Machine-learning estimates, not calculations

Formula  Theory  Remark  Work of separation [J m-2]
Cu2ZnGeSe4 (001) with a HfW2 (100) overlayer  surrogate r2SCAN+rVV10  this method failed a lab check: work of separation  3.4
InSe (0001) (P-6m2) with a PbF2 (111) overlayer  surrogate r2SCAN+rVV10  -  0.3
NdRhO3 (001) with an Al (110) overlayer  surrogate r2SCAN+rVV10  this method failed a lab check: work of separation  3.4
Rh2S3 (100) with a LaGa2 (10-12) overlayer  surrogate r2SCAN+rVV10  this method failed a lab check: work of separation  2.5